These calculated values have been blurred a little, so none is exact.

The complex binding energy (neutral defects, energy cost of separating the pair) that approximate DFT-HSE06 assigns to Al-site Y next to Al-site C in sapphire (aluminum oxide) is about 0.57 eV.
For the Yb3Si5/CdS(0001) interface (remark: this method failed a lab check: a barrier's change between two contacts on one III–V crystal; this method failed a lab check: a barrier's change between two nitrides or other such compounds on Si or Ge), the approximate r2SCAN with HSE06 band edges Φ_Bn is -0.81 eV.
For the bulk-to-interface segregation energy ΔE_seg (Si0.5Ge0.5 bulk reference) of Cl_i at the Si0.5Ge0.5/Si(001) heterointerface (1.69×10¹⁴/cm²) (remark: the alloy is an ordered stand-in), approximate DFT-r2SCAN yields 0.01 eV.
Within the approximate DFT-r2SCAN approximation, the interfacial segregation energy (Si bulk reference) for Ga substituting for Ge or Si at the Ge/Si(111) heterointerface (1.95×10¹⁴/cm²) takes the value about -0.5 eV.
